Surrogate-model predictions

According to ML-estimated DFT-HSE06, a complex of an arsenic atom occupying a silicon lattice site and a beryllium interstitial defect in β-Si₃N₄ (remark: shallow levels aren't counted) has a charge-state transition level (−/3−) referenced to the VBM of 5.12 eV. According to ML-DFT-HSE06, Pd migration by the interstitial mechanism in ZrO2 (P42/nmc) (tetragonal, charge +4) has a migration barrier of 2.82 eV. At the ML-predicted DFT-HSE06 level, a complex of a lutetium atom occupying a hafnium lattice site and a nitrogen interstitial defect in monoclinic HfO₂ (P2₁/c, #14) shows a binding energy for EF = Ev + Eg/2 (positive = bound) of -0.04 eV. At the ML-estimated DFT-HSE06 level, a complex of a carbon atom occupying a gallium lattice site and a potassium interstitial defect in GaN (remark: shallow levels aren't counted) shows a charge-state transition level (2+/0) referenced to the VBM of 2.81 eV. According to surrogate DFT-HSE06, a complex of an arsenic atom occupying a beryllium lattice site and a fluorine atom occupying an oxygen lattice site in wurtzite BeO (P6₃mc, #186) has a binding energy for As_Be²⁺ + F_O⁺ ⇌ (As_Be–F_O)³⁺ (positive = bound) of -1.43 eV. At the estimated DFT-HSE06 level, a complex of an iron atom occupying a silicon lattice site and a tantalum atom occupying a carbon lattice site in 4H-SiC (P6₃mc, #186) (remark: shallow levels aren't counted) shows a charge-state transition level (2+/+) referenced to the VBM of 0.17 eV. According to ML-DFT-r2SCAN, diffusion of the Sc_Zn-Va_Zn complex in ZnTe (1- charge state) has a migration barrier of 1.34 eV. At the estimated DFT-r2SCAN level, carbon hopping between interstitial positions in orthorhombic Si₂N₂O (neutral charge state) shows a migration barrier of 2.09 eV. According to ML-predicted DFT-HSE06, a complex of a hafnium atom occupying an indium lattice site and a vacant indium site in InP has a binding energy for Hf_In⁺ + Va_In⁻ ⇌ (Hf_In–Va_In)⁰ (positive = bound) of 0.51 eV. According to ML-predicted DFT-HSE06, interstitial Cu next to interstitial Mn in diamond cubic Si (Fd-3m) (remark: shallow levels aren't counted) has a charge-state transition level (2+/+) referenced to the VBM of 0.52 eV. At the estimated DFT-HSE06 level, Zr on Zn's site next to interstitial Zn in wurtzite ZnO (P63mc) shows a binding energy for Zr_Zn²⁺ + Znᵢ²⁺ + 2 e⁻ ⇌ (Zr_Zn–Znᵢ)²⁺ (positive = bound) of -0.63 eV. At the ML-predicted DFT-HSE06 level, a complex of a boron atom occupying an yttrium lattice site and a nickel atom occupying an yttrium lattice site in bixbyite Y₂O₃ shows a binding energy for B_Y⁰ + Ni_Y⁻ ⇌ (B_Y–Ni_Y)⁻ (positive = bound) of 0.54 eV. At the surrogate DFT-HSE06 level, O on S's site next to interstitial Fe in 2H-MoS2 (P63/mmc) shows a binding energy for O_S⁰ + Feᵢ⁺ ⇌ (O_S–Feᵢ)⁺ (positive = bound) of 0.13 eV. At the ML-estimated DFT-r2SCAN level, diffusion of the Re_Zn-Va_Zn complex in zincblende ZnS (1- charge state) shows a migration barrier of 1.97 eV. At the ML-predicted DFT-r2SCAN level, diffusion of the Re_Ga-Va_Ga complex in GaSb (neutral charge state) shows a migration barrier of 1.78 eV. According to ML-predicted DFT-HSE06, Be on B's site next to S on N's site in h-BN (P63/mmc) has a binding energy for neutral pair from neutral constituents (positive = bound) of 5.87 eV.